Estimates from a network trained on simulations for materials that may not exist (not first-principles results)

Within ML-r²SCAN, trigonal LaPtGe3 [P-3m1] is found to have a Young's modulus E of 120 GPa.
Within ML-r²SCAN, hexagonal ZnFe3Pt2Rh2 [P-6m2] is found to have a Young's modulus E of 191 GPa.
Within ML-r2SCAN+rVV10, Mg4ZrAl2Ag2Se6S4 [C2] is found to have a Young's modulus E of 47.4 GPa.
orthorhombic Ta2NiRh5 [Pbam] was studied in ML-r²SCAN, where its Young's modulus E equals 360 GPa.